| Crystal | Space group | Method | Result |
|---|---|---|---|
| BiFeO3 | R3c, #161 | ML-r²SCAN+U and HSE06 | high-frequency dielectric constant ε_∞ 6.27 |
| C4H10Cl3N2O2U | P-1, #2 | ML-DD-RSH-CAM with spin-orbit coupling | predicted band gap 5.49 eV |